c-BN(110) with an AlB$_2$(10$\bar{1}$1) overlayer, lattice match 2 / ML-r²SCAN+rVV10 (remark: this method failed a lab check) / interfacial work of separation: 1.32 J/m2
NaHF$_2$(01$\bar{1}$2) with a ZnSnP$_2$(110) overlayer / ML-r²SCAN+rVV10 (remark: this method failed a lab check) / interfacial work of separation: 0.37 J/m2
PbTi$_3$O$_7$(100) with a GeSe(100) overlayer / ML-r²SCAN+rVV10 (remark: this method failed a lab check) / interfacial work of separation: 0.40 J/m2
Te$_2$O$_5$(001) with a Ti$_3$InN(111) overlayer / ML-r²SCAN+rVV10 (remark: this method failed a lab check) / interfacial work of separation: 4.04 J/m2
TaIr$_3$(110) with a rhombohedral GeTe(11$\bar{2}$0) overlayer / ML-r²SCAN+rVV10 (remark: this method failed a lab check) / interfacial work of separation: 3.54 J/m2
SiSe$_2$(010) with a Ni$_3$Si(100) overlayer / ML-r²SCAN+rVV10 (remark: this method failed a lab check) / interfacial work of separation: 1.94 J/m2
Mg$_2$Sn(111) with a KTaO$_3$(100) overlayer, lattice match 2 / ML-r²SCAN+rVV10 (remark: this method failed a lab check) / interfacial work of separation: 0.77 J/m2
PbTe(111) with a K$_2$Se$_3$(100) overlayer, lattice match 3 / ML-r²SCAN+rVV10 (remark: this method failed a lab check) / interfacial work of separation: 0.34 J/m2
MgS(100) with a TmIn$_3$(100) overlayer / ML-r²SCAN+rVV10 (remark: this method failed a lab check) / interfacial work of separation: 0.74 J/m2
Tl(0001) with a Zr$_2$InN(0001) overlayer / ML-r²SCAN+rVV10 (remark: this method failed a lab check) / interfacial work of separation: 2.43 J/m2
P21/m HfTe3(001) on P6/mmm HfB2(0001), fit 2 / ML-r²SCAN+rVV10 (remark: this method failed a lab check) / interfacial work of separation: 2.29 J/m2
CaTiO$_3$(001) with a PdTe(10$\bar{1}$0) overlayer / ML-r²SCAN+rVV10 (remark: this method failed a lab check) / interfacial work of separation: 0.41 J/m2
NaBr(100) with a NbP(101) overlayer, lattice match 2 / ML-r²SCAN+rVV10 (remark: this method failed a lab check) / interfacial work of separation: 0.48 J/m2
BaSrTi$_2$O$_6$(100) [perovskite (110)] with a CaSe(100) overlayer / ML-r²SCAN+rVV10 (remark: this method failed a lab check) / interfacial work of separation: 0.78 J/m2
AlGaN$_2$(010) [wurtzite (10-10)] with a ZrB$_{12}$(100) overlayer / ML-r²SCAN+rVV10 (remark: this method failed a lab check) / interfacial work of separation: 2.86 J/m2
I-42d MgGeAs2(110) on Fm-3m CdO(100) / ML-r²SCAN+rVV10 (remark: this method failed a lab check) / interfacial work of separation: 0.99 J/m2
Y$_2$MoO$_6$(100) with a Ta(100) overlayer / ML-r²SCAN+rVV10 (remark: this method failed a lab check) / interfacial work of separation: 2.47 J/m2
cubic LaAlO$_3$(100) with a MgF$_2$(110) overlayer / ML-r²SCAN+rVV10 (remark: this method failed a lab check) / interfacial work of separation: 1.26 J/m2
rhombohedral Al$_2$O$_3$(0001) with a trigonal Pr$_2$O$_3$(0001) overlayer / ML-r²SCAN+rVV10 (remark: this method failed a lab check) / interfacial work of separation: 1.87 J/m2
Ba$_3$Nb$_2$O$_8$(0001) with a Nb(100) overlayer / ML-r²SCAN+rVV10 (remark: this method failed a lab check) / interfacial work of separation: 1.03 J/m2
CaGeN$_2$(110) with a KErTe$_2$(0001) overlayer / ML-r²SCAN+rVV10 (remark: this method failed a lab check) / interfacial work of separation: 0.41 J/m2
GdScO$_3$(110) with a Nb$_3$Sn(100) overlayer / ML-r²SCAN+rVV10 (remark: this method failed a lab check) / interfacial work of separation: 2.17 J/m2
rhombohedral CaS(10$\bar{1}$1) with an Ag$_3$Sn(100) overlayer / ML-r²SCAN+rVV10 (remark: this method failed a lab check) / interfacial work of separation: 0.74 J/m2
P6/mmm HfB2(11-20) on Pnma TiSi(210) / ML-r²SCAN+rVV10 (remark: this method failed a lab check) / interfacial work of separation: 3.34 J/m2